The numbers that follow are not calculations or measurements: all are machine-learned estimates of what the specified method would give. Some random noise has been added.

The ML-estimated HSE06 value of the binding energy (energy released when two neutral defects form a neutral pair) for Nb on the Si sublattice paired with an extra Cu atom between lattice sites at nearest-neighbour distance in SiGe (F-43m) is about 2.1 eV.
The ML-estimated HSE06 prediction for the binding energy (neutral pair relative to its separate neutral parts, positive if bound) of substitutional Ta on the Si site immediately neighbouring one Cd atom in place of a host Si atom in SiGe, ordered as zinc blende (the real alloy is random) is 1.6 eV.
The segregation energy (best interface site versus semiconductor bulk, negative values favour pile-up) for an extra Nb atom between lattice sites placed at the ScGe (CrB type)-on-SiGe(110) interface (remark: an idealized interface), according to ML-estimated r2SCAN, is -1.1 eV.
Within ML-estimated r2SCAN, the relaxed work of separation (cost per unit area of detaching the film, with the impurity on the more favourable face) for the Pt(111)/LiNbO3(11-20) (lithium niobate structure) interface after the addition of 6.1e14 Cl atoms per square centimetre (remark: not checked against measurements) comes to about 0.3 J/m2.
At the ML-estimated r2SCAN level, the segregation energy (final minus initial energy as the dopant leaves the semiconductor interior for the best interface site) for an extra Au atom between lattice sites sitting between the Zr2Si film and the Si(111) surface (remark: an idealized interface) is -2.2 eV.
Based on ML-estimated r2SCAN+rVV10, the relaxed film-substrate work of separation for the interface between Mg(0001) and bixbyite-type Sc2O3(110) containing 4.4 S atoms per square nanometre (remark: this method failed a lab check: a work of adhesion's change between two substrates) is estimated at 1.20 J/m2.
With exchange and correlation described by ML-estimated r2SCAN, the energy of segregation (dopant at the optimal interface site minus dopant in the semiconductor) for the Rh/Si(111) interface with an interstitial Fe atom (remark: an idealized interface) is about -1.02 eV.
The ML-estimated HSE06 functional places the pair dissociation energy (energy needed to split the neutral pair into isolated neutral defects) for substitutional Cu on the Ge site and substitutional B on the Si site on neighbouring sites in SiGe, ordered as zinc blende (the real alloy is random) at 0.1 eV.
Result for the Pt_i defect paired with the Ca_Ge substitutional defect at nearest-neighbour distance in Ge, ML-estimated HSE06 level, defect-pair binding energy (all species neutral, positive for attraction): 2.2 eV.
[ML-estimated r2SCAN] The relaxed interfacial work of separation for the Al(111)-on-Al-ended AlB2(0001) (aluminium diboride structure) interface carrying 0.38 ML of N (remark: not checked against measurements) is 1.21 J/m².
Checked the ML-estimated HSE06 binding energy (energy released when two neutral defects form a neutral pair) for the first-neighbour pair formed by the Na_i defect and the Zn interstitial in β-Ga2O3 and got 0.6 eV.
As for F at an interstitial site at the buried interface of YRh-covered Si(111) (remark: an idealized interface), the dopant segregation energy (best interface site relative to the semiconductor interior, negative if the interface is preferred) with ML-estimated r2SCAN comes out at -0.7 eV.
Result for TiAl(101)/HfO2(110) (polar orthorhombic hafnia structure) with 8.2 atoms of Mn per square nanometre between film and substrate (remark: not checked against measurements), ML-estimated r2SCAN level, film-substrate work of separation (including relaxation, with the impurity remaining on the surface where it is more stable): 1.9 J/m².
What does ML-estimated HSE06 give for the association energy (energy released on pairing, with all species neutral) of a defect pair in CdTe (F-43m) with interstitial Sc next to O on the Te sublattice? about 1.3 eV.
As for an interface between Os and Si(001) containing an interstitial O atom (remark: an idealized interface), the segregation energy per dopant atom with ML-estimated r2SCAN comes out at -1.06 eV.
If ML-estimated HSE06 is used for S occupying one O site immediately neighbouring an extra vanadium atom between lattice sites in α-Al2O3, the resulting pair binding strength (energy by which the neutral pair lies below its separate neutral constituents) is about -0.5 eV.
For reference, the ML-estimated HSE06 defect-pair binding energy (all species neutral, positive for attraction) for the first-neighbour pair formed by one Na atom in an interstitial position and substitutional Ba on the Si site in SiGe, ordered as zinc blende (the real alloy is random) is about 2.1 eV.
